Estimates for ideal, clean interfaces

We ran surrogate r2SCAN+rVV10 on rhombohedral Bi3Se4(0001)/Cu3Au-type HfIr3(111) and found that its ideal work of separation (W_sep) is 2.2 J m-2.
When cubic Sc3InN(100)/monoclinic TiS3(10-1) is calculated with surrogate r2SCAN+rVV10 (remark: this method failed a lab check: work of separation), the ideal work of separation (W_sep) is 3.1 J m-2.
We ran surrogate r2SCAN+rVV10 on cubic ScSb(100)/cubic FeCo(110) and found that its ideal work of separation (W_sep) is 2.4 J m-2.
When P-31m Ta2N(0001) on P6/mmm AlB2(0001) is calculated with surrogate r2SCAN+rVV10, the ideal work of separation (W_sep) is 7.2 J m-2.
We ran surrogate r2SCAN+rVV10 on trigonal BeF2(10-10)/rhombohedral AlF3(01-12) and found that its ideal work of separation (W_sep) is 2.1 J m-2.
We ran surrogate r2SCAN+rVV10 on P-6m2 NbN(10-10) on P63/mmc AgCoO2(0001) (remark: this method failed a lab check: work of separation) and found that its ideal work of separation (W_sep) is 1.7 J m-2.
When t-HfO2(001)/orthorhombic PdS2(001) is calculated with surrogate r2SCAN+rVV10, the ideal work of separation (W_sep) is 0.3 J m-2.
We ran surrogate r2SCAN+rVV10 on F-43m BAs(110) on Pm-3m CsPbCl3(100) and found that its ideal work of separation (W_sep) is 0.4 J m-2.
When cubic NdSe(100)/tetragonal Mo2N(001) is calculated with surrogate r2SCAN+rVV10, the ideal work of separation (W_sep) is 2.2 J m-2.
We ran surrogate r2SCAN+rVV10 on rhombohedral Tl2O(0001)/trigonal SrMg2Sb2(0001) and found that its ideal work of separation (W_sep) is 0.4 J m-2.
When Pmmn TaNi3(001) on C2/m In2Ge2O7(010) is calculated with surrogate r2SCAN+rVV10 (remark: this method failed a lab check: work of separation), the ideal work of separation (W_sep) is 2.1 J m-2.
We ran surrogate r2SCAN+rVV10 on Fm-3m HoS(100) on Cmcm La3TaO7(100) (remark: this method failed a lab check: work of separation) and found that its ideal work of separation (W_sep) is 1 J m-2.
We ran surrogate r2SCAN+rVV10 on a Ca(001)/MoO2(−101) stack (remark: this method has passed no lab check, and failed one on pairs that react) and found that its separation work is 2.5 J m-2.
When tetragonal FeNi(001)/orthorhombic NiSi(111) is calculated with surrogate r2SCAN+rVV10, the ideal work of separation (W_sep) is 4.4 J m-2.
When α-W(100)/cubic Yb(100) is calculated with surrogate r2SCAN+rVV10, the ideal work of separation (W_sep) is 2.5 J m-2.
We ran surrogate r2SCAN+rVV10 on hexagonal VP(10-10)/SiC(100) [F-43m] (remark: this method failed a lab check: work of separation) and found that its ideal work of separation (W_sep) is 4.5 J m-2.
We ran surrogate r2SCAN+rVV10 on monoclinic Ta2Se3(10-1)/monoclinic TaSb2(001) and found that its ideal work of separation (W_sep) is 1.2 J m-2.
When Co2Si-type Ni2Ge(001)/rhombohedral NaLuS2(10-14) is calculated with surrogate r2SCAN+rVV10 (remark: this method failed a lab check: work of separation), the ideal work of separation (W_sep) is 1.7 J m-2.
When orthorhombic PtSi(011)/orthorhombic Ca2SnO4(010) is calculated with surrogate r2SCAN+rVV10 (remark: this method failed a lab check: work of separation), the ideal work of separation (W_sep) is 2.1 J m-2.
When orthorhombic Rb2ZnCl4(001)/layered hexagonal MgMoN2(10-12) is calculated with surrogate r2SCAN+rVV10, the ideal work of separation (W_sep) is 0.4 J m-2.
We ran surrogate r2SCAN+rVV10 on rutile-type CoF2(101)/trigonal Te(10-10) and found that its ideal work of separation (W_sep) is 0.3 J m-2.
When a Ru(0001)/ZnAl2O4(001) stack is calculated with surrogate r2SCAN+rVV10 (remark: this method failed a lab check: a work of adhesion's change between two substrates), the separation work is 1.3 J m-2.
We ran surrogate r2SCAN+rVV10 on orthorhombic Ni2Si(001)/orthorhombic V6Si5(010) and found that its ideal work of separation (W_sep) is 4.5 J m-2.
We ran surrogate r2SCAN+rVV10 on cubic BP(110)/orthorhombic SrCaSi(100) and found that its ideal work of separation (W_sep) is 1.1 J m-2.